Properties predicted by machine learning for possibly hypothetical materials (not first-principles results).

Formula; Symmetry; Method; Result
(100) Ca5N3 surface; #12; an ML model of the study of adsorption in HSE06 (starting from r2SCAN+rVV10's structures); HSE06 adsorption energy of H -1.38 eV
(11-22) Hf5NiSn3 surface; #193; ML-RPBE; DFT (RPBE) adsorption energy for N* -2.46 eV
(10-14) ScTaC2 surface; #166; ML-RPBE; RPBE adsorption energy of OH -0.15 eV
(101) Ba2MnTe2O7 surface; #113; an ML model of the study of adsorption in HSE06 (starting from r2SCAN's structures); H2O adsorption energy (HSE06) -0.79 eV